Surrogate-model predictions

Task: estimate the estimated hybrid DFT (HSE06) result for Lu_Hf-Ti_Hf in polar orthorhombic HfO2 in Pca21.
Answer: pairing energy for (Lu_Hf–Ti_Hf)[0] from Lu_Hf[0] + Ti_Hf[0] (energy released on pairing) 0.24 eV